Neither calculated nor measured, every value below is a machine-learned model's estimate of what the named method would find. Some random noise has been added.

For B occupying one Si site at the interface of amorphous Ta0.7La0.3O2.2 on Si(001) (remark: an idealized interface; a learned potential made the glass), the estimated r2SCAN bulk-to-interface transfer energy (dopant energy at the best interface site minus that in the semiconductor) is about -0.52 eV.
The predicted bulk-to-interface segregation energy for a single As atom replacing Si in the interfacial region of Ta2Si/Si(001) (remark: an idealized interface), using estimated r2SCAN, is -0.8 eV.
Estimated r2SCAN predicts the solute segregation energy (energy with the dopant at its preferred interface site less that with it in the semiconductor) for an interstitial Pd atom at the interface of Si(001) with an overlayer of Y2Au (remark: an idealized interface) to be -2.5 eV.
We consider Sn occupying one Si site at the interface that Si(111) forms with Mo3P (remark: an idealized interface), for which the estimated r2SCAN best-site segregation energy (interface minus semiconductor interior) is -0.2 eV.
Result for B on a host lattice site placed at the amorphous ErLaO3-on-Si(001) interface (remark: an idealized interface; a learned potential made the glass), estimated r2SCAN level, dopant segregation energy (best interface site relative to the semiconductor interior, negative if the interface is preferred): about -0.2 eV.
The estimated r2SCAN value of the best-site segregation energy (interface minus semiconductor interior) for one In atom in place of a host Si atom at the Si(111) face beneath a layer of Yb3Ge5 (AlB2 type with ordered vacancies) (remark: an idealized interface) is -1.26 eV.
Entry for Fe at an interstitial site at the boundary between Si(001) and a film of Eu (remark: an idealized interface): estimated r2SCAN interfacial segregation energy = -4.59 eV.
Method: estimated r2SCAN; property: solute segregation energy (energy with the dopant at its preferred interface site less that with it in the semiconductor); structure: Zn substituting for Si at the boundary between Si(001) and a film of amorphous Ba0.8La0.2O1.1 (remark: an idealized interface; a learned potential made the glass); value: -0.4 eV.
This section concerns Si at a site normally held by Ge where Ta5Si3 meets Ge(001) (remark: an idealized interface), whose best-site segregation energy (interface minus semiconductor interior) in estimated r2SCAN is -0.3 eV.
Using estimated r2SCAN, we find that the bulk-to-interface transfer energy (dopant energy at the best interface site minus that in the semiconductor) for an extra Nb atom between lattice sites located at the Ge(001)/Y3Si5 boundary (remark: an idealized interface) is -2.2 eV.
What does estimated r2SCAN give for the interfacial dopant segregation energy of a single vanadium interstitial at the buried interface of TiAl2-covered Si(001) (remark: an idealized interface)? -2.3 eV.
With the estimated r2SCAN functional, the interfacial dopant segregation energy for one Al atom in place of a host Si atom at the junction of Pt5Ga3 and Si(001) (remark: an idealized interface) works out to -1.91 eV.
Estimated interfacial dopant segregation energy for the C interstitial located at the Si(001)/Sc3Si5 boundary (remark: an idealized interface) (estimated r2SCAN): -2.8 eV.
Next is Al on Si(111) with a single Co interstitial at the interface (remark: an idealized interface), where estimated r2SCAN puts the dopant segregation energy (positive if the dopant prefers the semiconductor interior to every interface site) at -1.9 eV.
Using estimated r2SCAN, we find that the interfacial dopant segregation energy for an interface between TaNi2Ga (relaxed from COD 1522471) and Si(110) containing one B atom in an interstitial position (remark: an idealized interface) is -3.20 eV.
What does estimated r2SCAN give for the dopant segregation energy of amorphous Hf0.7Al0.3O1.59N0.18 on SiGe(001) with the B_Si substitutional defect at the interface (remark: an idealized interface; a learned potential made the glass)? about -0.8 eV.
Estimated segregation energy (best interface site versus semiconductor bulk, negative values favour pile-up) for one Na atom in an interstitial position at the interface of ZrSi2 on Si(110) (remark: an idealized interface) (estimated r2SCAN): about -2.1 eV.
The segregation energy (negative when the best interface site is more stable than a site inside the semiconductor) for an extra Cu atom between lattice sites sitting between the EuSi2 film and the Si(110) surface (remark: an idealized interface), according to estimated r2SCAN, is -2.1 eV.
